| Crystal | Symmetry | Functional | Electronic band gap at the r2SCAN+SOC level [eV] |
|---|---|---|---|
| As₂MgO₆ | P2₁/c, monoclinic | ML-r2SCAN+SOC | 3.20 |
| Hf₄O₂₅S₅Sb₆ | P6₃/mmc, hexagonal | ML-r2SCAN+SOC | 3.69 |